Estimates for ideal, clean interfaces

According to surrogate r2SCAN+rVV10, a CuAu(101) coating on PbF2(110) (remark: this method failed a lab check: a work of adhesion's change between two substrates) has an ideal work of separation (W_sep) of 0.5 J/m².
At the surrogate r2SCAN+rVV10 level, Pnma SrNbO3(100) on Fm-3m AgCl(110) (remark: this method failed a lab check: work of separation) shows a separation work of 1.7 J/m².